Surrogate-model predictions

{"formula": "α-quartz GeO2", "sg": "P3121", "case": "Al on Ge's site next to Sn on Ge's site", "xc": "surrogate hybrid DFT (HSE06)", "remark": "shallow levels aren't counted", "(+/0) donor level above the valence band [eV]": 0.61}
{"formula": "cuprous oxide (Cu2O)", "sg": "Pn-3m", "case": "Lu_Cu-Cl_O", "xc": "ML-estimated hybrid DFT (HSE06)", "pair binding energy (positive means attraction) for neutral pair from neutral constituents [eV]": 0.96}
{"formula": "rhombohedral lanthanum aluminate", "sg": "R-3c", "case": "N_O-Cu_La", "xc": "surrogate hybrid DFT (HSE06)", "pair binding energy (positive means attraction) for (Cu_La-N_O) (q = +5) formed from Cu_La (q = +1) + N_O (q = +4) [eV]": 1.81}
{"formula": "zircon-type hafnium silicate", "case": "Be_Hf-B_Si", "xc": "ML-estimated hybrid DFT (HSE06)", "pair binding energy (positive means attraction) for (B_Si-Be_Hf) (q = 0) formed from B_Si (q = 0) + Be_Hf (q = 0) [eV]": 1.51}
{"formula": "c-silicon", "case": "Cr_i-Pt_Si", "xc": "surrogate hybrid DFT (HSE06)", "pair binding energy (positive means attraction) for (Pt_Si-Cr_i) (q = 0) formed from Pt_Si (q = -1) + Cr_i (q = +1) [eV]": 1.33}
{"formula": "zinc-blende ZnS", "case": "diffusion of zinc-site lanthanum via zinc vacancies, charge state -1", "xc": "ML-predicted hybrid DFT (HSE06)", "migration barrier [eV]": 1.81}
{"formula": "rutile titanium dioxide", "case": "Cl_i-Nb_Ti", "xc": "ML-estimated hybrid DFT (HSE06)", "pair binding energy (positive means attraction) for (Nb_Ti-Cl_i) (q = 0) formed from Nb_Ti (q = +1) + Cl_i (q = -1) [eV]": 0.14}
{"formula": "sinoite (disilicon dinitride oxide)", "case": "Ni_Si-F_O", "xc": "ML-predicted hybrid DFT (HSE06)", "remark": "shallow levels aren't counted", "(0/−) acceptor level above the valence band [eV]": 1.78}
{"formula": "hexagonal lanthanum oxide", "sg": "P-3m1", "case": "Co_i-C_O", "xc": "ML-estimated hybrid DFT (HSE06)", "pair binding energy (positive means attraction) for n-type limit, EF = Ec [eV]": 0.45}
{"formula": "θ-alumina", "sg": "C2/m", "case": "H_i-Be_Al", "xc": "ML-estimated hybrid DFT (HSE06)", "pair binding energy (positive means attraction) for (Be_Al-H_i) (q = -2) formed from Be_Al (q = -1) + H_i (q = -1) [eV]": -0.54}
{"formula": "β-gallium oxide", "case": "diffusion of gallium-site rhenium via gallium vacancies, charge state -1", "xc": "surrogate DFT (r2SCAN)", "migration barrier [eV]": 2.95}
{"formula": "cubic Y2O3", "sg": "Ia-3", "case": "C on Y's site next to interstitial Ni", "xc": "ML-hybrid DFT (HSE06)", "pair binding energy (positive means attraction) for (C_Y-Ni_i) (q = -4) formed from C_Y (q = -4) + Ni_i (q = 0) [eV]": 2.57}
{"formula": "periclase (magnesium oxide)", "case": "Mn_i-Ca_Mg", "xc": "ML-hybrid DFT (HSE06)", "pair binding energy (positive means attraction) for (Ca_Mg-Mn_i) (q = +4) formed from Ca_Mg (q = 0) + Mn_i (q = +4) [eV]": -0.01}
{"formula": "cubic indium oxide", "case": "Ge_In-Cl_O", "xc": "ML-hybrid DFT (HSE06)", "pair binding energy (positive means attraction) for (Cl_O-Ge_In) (q = +2) formed from Cl_O (q = +1) + Ge_In (q = +1) [eV]": -0.34}
{"formula": "IGZO (InGaZnO4)", "sg": "P2/m", "case": "Ti_Zn-P_O, compositionally ordered alloy", "xc": "ML-predicted hybrid DFT (HSE06)", "pair binding energy (positive means attraction) for (P_O-Ti_Zn) (q = +1) formed from P_O (q = -1) + Ti_Zn (q = +2) [eV]": 0.99}
{"formula": "monoclinic zirconia", "case": "Co_i migration, charge state +2", "xc": "ML-DFT (r2SCAN)", "migration barrier [eV]": 3.17}
{"formula": "ordered Hf0.5Zr0.5O2", "sg": "Pc", "case": "S_O-Ca_Zr, compositionally ordered alloy", "xc": "estimated hybrid DFT (HSE06)", "remark": "shallow levels aren't counted", "(4+/2+) transition level above the valence band [eV]": 1.5}
{"formula": "C-type scandium oxide", "case": "K_i-Al_Sc", "xc": "ML-hybrid DFT (HSE06)", "pair binding energy (positive means attraction) for (Al_Sc-K_i) (q = 0) formed from Al_Sc (q = -1) + K_i (q = +1) [eV]": 0.75}
{"formula": "wurtzite beryllium oxide", "case": "Lu_i migration, charge state +3", "xc": "ML-DFT (r2SCAN)", "migration barrier [eV]": 2.24}
{"formula": "wurtzite aluminum nitride", "case": "C_i migration, charge state +4", "xc": "ML-estimated DFT (r2SCAN)", "migration barrier [eV]": 2}
{"formula": "wurtzite gallium nitride", "case": "F_i migration, charge state +1", "xc": "surrogate DFT (r2SCAN)", "migration barrier [eV]": 1.69}
{"formula": "HfO2", "sg": "Pca21", "case": "S on O's site next to interstitial Fe", "xc": "ML-hybrid DFT (HSE06)", "pair binding energy (positive means attraction) for neutral pair from neutral constituents [eV]": 0.44}
{"formula": "diamond-cubic germanium", "sg": "Fd-3m", "case": "Be_i-B_Ge", "xc": "ML-estimated hybrid DFT (HSE06)", "pair binding energy (positive means attraction) for neutral pair from neutral constituents [eV]": 0.85}
{"formula": "2H-tungsten disulfide", "sg": "P6_3/mmc", "case": "Cl_i-Mg_W", "xc": "ML-predicted hybrid DFT (HSE06)", "pair binding energy (positive means attraction) for n-type limit, EF = Ec [eV]": 1.03}
{"formula": "3C-silicon carbide", "case": "Cr_i migration, charge state +2", "xc": "ML-predicted DFT (r2SCAN)", "migration barrier [eV]": 3.14}
{"formula": "quartz (silica)", "sg": "P3_221", "case": "Ga_O-Ba_Si", "xc": "ML-hybrid DFT (HSE06)", "remark": "shallow levels aren't counted", "(0/−) acceptor level above the valence band [eV]": 3.83}
{"formula": "β-silicon nitride", "case": "C_i-C_Si", "xc": "ML-estimated hybrid DFT (HSE06)", "pair binding energy (positive means attraction) for p-type limit, EF = Ev [eV]": 2.79}
{"formula": "C", "sg": "Fd-3m", "case": "B on C's site next to Si on C's site", "xc": "estimated hybrid DFT (HSE06)", "pair binding energy (positive means attraction) for (B_C-Si_C) (q = +1) formed from B_C (q = -1) + Si_C (q = 0) + 2 h⁺ [eV]": 0.58}
{"formula": "zinc-blende gallium arsenide", "sg": "F-43m", "case": "Be_i-Sn_Ga", "xc": "ML-hybrid DFT (HSE06)", "pair binding energy (positive means attraction) for neutral pair from neutral constituents [eV]": 0.22}
{"formula": "CuAu-I ordered In0.5Ga0.5As", "sg": "P-4m2", "case": "W_Ga-La_In, compositionally ordered alloy", "xc": "ML-estimated hybrid DFT (HSE06)", "pair binding energy (positive means attraction) for (La_In-W_Ga) (q = +2) formed from La_In (q = 0) + W_Ga (q = +2) [eV]": 0.02}
{"formula": "fcc rhodium", "case": "diffusion of rhodium-site silver via rhodium vacancies", "xc": "surrogate DFT (r2SCAN)", "migration barrier [eV]": 1.84}
{"formula": "rutile tin dioxide", "sg": "P4_2/mnm", "case": "Y_Sn-W_Sn", "xc": "ML-estimated hybrid DFT (HSE06)", "remark": "shallow levels aren't counted", "(2+/+) double donor level above the valence band [eV]": 0.01}